* a-SiO2/(Al,Li)Ox/a-HfO2 (Al:Li = 75:25 in the interlayer): ML-r²SCAN (remark: a learned potential made the glass; this method failed a lab check; the HfO2 is largely crystalline) threshold shift -0.293 V
* a-SiO2/(Nd,Zr)Ox/a-HfO2 (Nd:Zr = 75:25 in the interlayer): ML-r²SCAN (remark: a learned potential made the glass; this method failed a lab check; the HfO2 is largely crystalline) threshold shift -0.464 V
* amorphous SiO2/HfO2 with an oxide layer of 75% Sr and 25% Gd: ML-r²SCAN (remark: a learned potential made the glass; this method failed a lab check; the HfO2 is largely crystalline) threshold shift -1.007 V
* a-SiO2/(Be,Ta)Ox/a-HfO2 (Be:Ta = 50:50 in the interlayer): ML-r²SCAN (remark: a learned potential made the glass; this method failed a lab check; the HfO2 is largely crystalline) threshold shift 0.017 V
* a-SiO2/(La,Nb)Ox/a-HfO2 (La:Nb = 75:25 in the interlayer): ML-r²SCAN (remark: a learned potential made the glass; this method failed a lab check; the HfO2 is largely crystalline) threshold shift -0.504 V
* a-SiO2/(Nb,Tc)Ox/a-HfO2 (Nb:Tc = 75:25 in the interlayer): ML-r²SCAN (remark: a learned potential made the glass; this method failed a lab check; the HfO2 is largely crystalline) threshold shift -0.294 V
* amorphous SiO2/HfO2 with a mixed-oxide dipole layer (50% W, 50% La, 3.6×10¹⁴ cations/cm²): ML-r²SCAN (remark: a learned potential made the glass; this method failed a lab check; the HfO2 is largely crystalline) threshold shift -0.414 V
* a-SiO2/(Tl,Pm)Ox/a-HfO2 (Tl:Pm = 50:50 in the interlayer): ML-r²SCAN (remark: a learned potential made the glass; this method failed a lab check; the HfO2 is largely crystalline) threshold shift -0.874 V
* amorphous SiO2/HfO2 with an oxide layer of 50% Lu and 50% Sr: ML-r²SCAN (remark: a learned potential made the glass; this method failed a lab check; the HfO2 is largely crystalline) threshold shift -0.751 V
* a-SiO2/(In,Ta)Ox/a-HfO2 (In:Ta = 75:25 in the interlayer): ML-r²SCAN (remark: a learned potential made the glass; this method failed a lab check; the HfO2 is largely crystalline) threshold shift -0.116 V
* a-SiO2/(Eu,Rb)Ox/a-HfO2 (Eu:Rb = 50:50 in the interlayer): ML-r²SCAN (remark: a learned potential made the glass; this method failed a lab check; the HfO2 is largely crystalline) threshold shift -1.302 V
* amorphous SiO2/HfO2 with a mixed-oxide dipole layer (50% Ga, 50% Y, 3.6×10¹⁴ cations/cm²): ML-r²SCAN (remark: a learned potential made the glass; this method failed a lab check; the HfO2 is largely crystalline) threshold shift -0.173 V
* a-SiO2/(Ti,Sc)Ox/a-HfO2 (Ti:Sc = 75:25 in the interlayer): ML-r²SCAN (remark: a learned potential made the glass; this method failed a lab check; the HfO2 is largely crystalline) threshold shift -0.066 V
* a-SiO2/(Li,Rb)Ox/a-HfO2 (Li:Rb = 50:50 in the interlayer): ML-r²SCAN (remark: a learned potential made the glass; this method failed a lab check; the HfO2 is largely crystalline) threshold shift -1.609 V
* amorphous SiO2/HfO2 with an oxide layer of 50% Li and 50% Th: ML-r²SCAN (remark: a learned potential made the glass; this method failed a lab check; the HfO2 is largely crystalline) threshold shift -0.705 V
* amorphous SiO2/HfO2 with an oxide layer of 50% Mo and 50% Zr, at 10.9×10¹⁴ cations/cm²: ML-r²SCAN (remark: a learned potential made the glass; this method failed a lab check; the HfO2 is largely crystalline) threshold shift -0.177 V
* amorphous SiO2/HfO2 with an oxide layer of 50% Ba and 50% Yb: ML-r²SCAN (remark: a learned potential made the glass; this method failed a lab check; the HfO2 is largely crystalline) threshold shift -0.917 V
* amorphous SiO2/HfO2 with an oxide layer of 75% Sn and 25% Ca: ML-r²SCAN (remark: a learned potential made the glass; this method failed a lab check; the HfO2 is largely crystalline) threshold shift -0.253 V
* amorphous SiO2/HfO2 with a mixed-oxide dipole layer (50% Lu, 50% Sc, 3.6×10¹⁴ cations/cm²): ML-r²SCAN (remark: a learned potential made the glass; this method failed a lab check; the HfO2 is largely crystalline) threshold shift -0.188 V
* a-SiO2/(Nb,Y)Ox/a-HfO2 (Nb:Y = 50:50 in the interlayer): ML-r²SCAN (remark: a learned potential made the glass; this method failed a lab check; the HfO2 is largely crystalline) threshold shift -0.198 V
* a-SiO2/(Sc,Zr)Ox/a-HfO2 (Sc:Zr = 50:50 in the interlayer): ML-r²SCAN (remark: a learned potential made the glass; this method failed a lab check; the HfO2 is largely crystalline) threshold shift -0.088 V
* a-SiO2/(Mo,U)Ox/a-HfO2 (Mo:U = 50:50 in the interlayer): ML-r²SCAN (remark: a learned potential made the glass; this method failed a lab check; the HfO2 is largely crystalline) threshold shift -0.249 V
* a-SiO2/(Be,Pr)Ox/a-HfO2 (Be:Pr = 75:25 in the interlayer): ML-r²SCAN (remark: a learned potential made the glass; this method failed a lab check; the HfO2 is largely crystalline) threshold shift -0.154 V